ML-RPBE gives a (11-2)-oriented HfNb5C4 surface (C2/m, no. 12) an adsorption energy of H by RPBE of -1.03 eV.
ML-r²SCAN with HSE06 band edges predicts that the interface between Zr2Si and AlGaN2 (000-1) (remark: this method failed a lab check) has an electron barrier of 1.62 eV.
ML-r²SCAN+rVV10 with HSE06 band edges predicts that cubic Nb3Ge (110) on cubic In2O3 (110) (remark: this method failed a lab check) has an electron barrier of -0.49 eV.
ML-DD-RSH-CAM gives interstitial Se in Mg5As2SeS6 (P-1) (remark: further charges may be stable) a transition level above valence band (+1/0) of 0.58 eV.
an ML model of a dielectric-dependent hybrid + spin-orbit coupling gives the β-In0.5Al1.5O3/β-Ga2O3 heterojunction on β-Al0.75Ga1.25O3(010) (remark: this method failed a lab check) a hole barrier from the first layer into the second of -0.19 eV.
ML-r²SCAN+rVV10 predicts that a Nb (110) contact to ML MoS2 has a unrelaxed work of separation of 2.29 J/m².
ML-r²SCAN+rVV10 predicts that amorphous aluminum hafnium tantalum oxide (Hf/(Al+Hf+Ta) = 0.22, Ta/(Al+Hf+Ta) = 0.14) (remark: a learned potential made the glass) has a formation energy of -3.31 eV/atom.
ML-DFT (r2SCAN) gives a single indium impurity atom in Ag (elemental silver) (P63/mmc, no. 194) a heat of solution from its element of -0.25 eV.
ML-r²SCAN, quasi-harmonic to first order gives SrCa9Hf7GeS25 (P21/c, no. 14) a mean linear thermal expansion at 300 K by r2SCAN of 11.8 10⁻⁶/K.
ML-r²SCAN+rVV10 gives amorphous tantalum magnesium niobium oxide (Ta0.89Mg0.06Nb0.05O2.41) (remark: a learned potential made the glass) a Young's modulus of 92 GPa.
ML-DFT (r2SCAN) predicts that SrIn2GeO6 (I41/acd, no. 142) has a bulk modulus of 123 GPa.
ML-r²SCAN+rVV10 predicts that a (100)-oriented Ba2ZnSbN surface (P21/m, no. 11) (from the bulk band edges) has an ionization energy of 2.08 eV.